The numbers that follow are not calculations or measurements: all are machine-learned estimates of what the specified method would give. Some random noise has been added.

Note on Cr(110) on YOF(0001) (rhombohedral oxyfluoride structure) with 6.0 S atoms per square nanometre trapped beneath the film (remark: this method failed a lab check: a work of adhesion's change between two substrates): relaxed separation energy per unit area with estimated r2SCAN+rVV10 is 0.4 J/m².
As for the Au(111)/rock salt-type KCl(001) interface after the addition of 1.4e15 atoms/cm² of B (remark: this method failed a lab check: a work of adhesion's change between two substrates), the film-substrate work of separation (including relaxation, with the impurity remaining on the surface where it is more stable) with estimated r2SCAN+rVV10 comes out at 0.46 J/m2.
Applied to a film of Au(111) on B-ended ReB2(0001) (rhenium diboride structure) with S at a dose of 9.8e14 cm^-2 at the interface (remark: not checked against measurements), estimated r2SCAN gives the film-substrate work of separation (including relaxation, with the impurity remaining on the surface where it is more stable) as about 0.4 J/m².
Our estimated r2SCAN+rVV10 estimate of the work of separation after relaxation for LiTaO3(10-10) (lithium niobate structure) covered first with F at 2.8 atoms per nm² and then with Rh(111) (remark: this method failed a lab check: a work of adhesion's change between two substrates) is 1.6 J/m².
In the estimated r2SCAN description of Ta(110) bonded to Ti-ended Ti5Si3(0001) (Mn5Si3 structure) with 1.4e15 N atoms per square centimetre in between (remark: not checked against measurements), the relaxed interfacial work of separation is about 3.03 J/m².
The value we adopt for the estimated r2SCAN relaxed work of separation (cost per unit area of detaching the film, with the impurity on the more favourable face) of Bi(0001) on N-ended TaN(10-12) (tungsten carbide structure) with B at a coverage of 2.33 ML trapped beneath the film (remark: not checked against measurements) is 0.08 J/m2.
The estimated r2SCAN result for the interfacial work of separation (both surfaces relaxed, impurity retained by the one that binds it more strongly) of the Ir(111)-on-Ni2B(101) (CuAl2 structure) interface carrying Si at 0.86 monolayer coverage (remark: not checked against measurements) is about 3.80 J/m².
For reference, the estimated r2SCAN+rVV10 relaxed separation energy per unit area for ZrO2(001) (baddeleyite structure) covered first with Cl at 11.2 atoms per nm² and then with Bi(0001) (remark: this method failed a lab check: a work of adhesion's change between two substrates) is 0.4 J/m2.
